Machine-learning estimates, not calculations

According to surrogate r2SCAN+rVV10, the TiSi-ended Mn5Si3-structured pentatitanium trisilicide (10−11)–hafnium(0001) interface (remark: this method has passed no lab check, and failed one on pairs that react) has a work of separation of 3.55 J/m².
According to surrogate r2SCAN+rVV10, the chalcopyrite copper indium telluride (110)/tetragonal germanium dioxide (110) interface has a work of separation of 0.76 J/m².
At the surrogate r2SCAN+rVV10 level, the orthorhombic vanadium monoboride (010)/tetragonal BaNb4O6(001) interface shows a work of separation of 4.6 J/m².
At the surrogate r2SCAN+rVV10 level, Sr(111) on Al2O3(100) (β-gallia structure) (remark: this method failed a lab check: a work of adhesion's change between two substrates) shows a work of separation of 0.42 J/m².